Surrogate-model predictions

| crystal | symmetry | system | theory | remark | result |
|---|---|---|---|---|---|
| 4H-SiC | - | gold-chlorine pair (Au_C–Cl_i) | ML-HSE06 hybrid DFT | - | binding energy (positive if they attract) (Au_C(-1) + Cl_i(-1) → Au_C–Cl_i(-2)) 1.74 eV |
| TiSi2 | Fddd, No. 70 | diffusion of silicon-site calcium via silicon vacancies, C54 | ML-estimated r2SCAN meta-GGA | - | migration barrier 1.68 eV |
| BN | P63/mmc | Cr migration by the interstitial mechanism, hexagonal, charge +2 | estimated HSE06 hybrid DFT | - | migration barrier 0.51 eV |
| Si-I | - | defect pair of interstitial oxygen and interstitial vanadium | ML-predicted HSE06 hybrid DFT | - | binding energy (positive if they attract) (O_i(0) + vanadium_i(0) → O_i–vanadium_i(0)) 0.66 eV |
| HfO2 | Pca2_1, No. 29 | aluminum-lithium pair (Al_Hf–Li_i) | estimated HSE06 hybrid DFT | - | binding energy (positive if they attract) (Al_Hf(-1) + Li_i(+1) → Al_Hf–Li_i(0)) 0.95 eV |
| zinc-blende InP | - | gallium-gallium pair (Ga_P–Ga_P) | estimated HSE06 hybrid DFT | - | binding energy (positive if they attract) (Ga_P(-1) + Ga_P(-1) → Ga_P–Ga_P(-2)) 0.32 eV |
| alpha-quartz SiO2 | P3221 | Li on Si's site next to interstitial C | ML-estimated HSE06 hybrid DFT | - | binding energy (positive if they attract) (Li_Si(0) + C_i(+2) → Li_Si–C_i(+2)) 4.88 eV |
| Sc2O3 | Ia-3 | As migration by the interstitial mechanism, bixbyite, charge +3 | surrogate r2SCAN meta-GGA | - | migration barrier 1.96 eV |
| ZnO | P63mc | Si migration by the interstitial mechanism, wurtzite, charge 0 | ML-r2SCAN meta-GGA | - | migration barrier 0.94 eV |
| wurtzite AlN | P6_3mc, No. 186 | magnesium-chlorine pair (Mg_Al–Cl_i) | ML-estimated HSE06 hybrid DFT | - | binding energy (positive if they attract) (Mg_Al(-1) + Cl_i(+1) → Mg_Al–Cl_i(0)) 1.12 eV |
| InGaZnO4 | P2/m, No. 10 | cadmium-scandium pair (Cd_Zn–Sc_Zn), ordered alloy structure | ML-predicted HSE06 hybrid DFT | - | binding energy (positive if they attract) (Fermi level at the valence band's top) -0.12 eV |
| bixbyite Y2O3 | - | nitrogen-potassium pair (N_O–K_i) | ML-predicted HSE06 hybrid DFT | shallow levels aren't counted | transition level above valence band (+3/+1) 1.52 eV |
| Cu2O | Pn-3m | Ti on Cu's site next to W on Cu's site | estimated HSE06 hybrid DFT | - | binding energy (positive if they attract) (Ti_Cu(+1) + W_Cu(0) → Ti_Cu–W_Cu(+1)) 0.14 eV |
| rutile GeO2 | P4_2/mnm, No. 136 | bromine-fluorine pair (Br_O–F_O) | ML-HSE06 hybrid DFT | - | binding energy (positive if they attract) (Br_O(+1) + F_O(+1) → Br_O–F_O(+2)) -0.12 eV |
| MgO | Fm-3m, No. 225 | diffusion of magnesium-site potassium via magnesium vacancies, rock-salt, q=-3 | ML-estimated r2SCAN meta-GGA | - | migration barrier 2.27 eV |
| wurtzite GaN | P63mc | F on N's site next to interstitial vanadium (V, which isn't a vacancy) | ML-predicted HSE06 hybrid DFT | shallow levels aren't counted | transition level above valence band (+4/+3) 1.23 eV |